| Formula | Space group | Theory | Remark | Result |
|---|---|---|---|---|
| Hf3NbC4 (hafnium niobium carbide) | No. 221 | ML-r²SCAN | - | intrinsic resistivity at 300 K 20.5 uOhm cm |
| amorphous Si52Hf38Al10 oxynitride with 37% N | - | ML-r²SCAN+rVV10 | a learned potential made the glass | elastic modulus 142 GPa |